Estimated by a model fitted to DFT

[ML-HSE06] YOF (R-3m), -2 state of the C_Y–V_Y complex, rhombohedral: rate-limiting migration barrier = 2.79 eV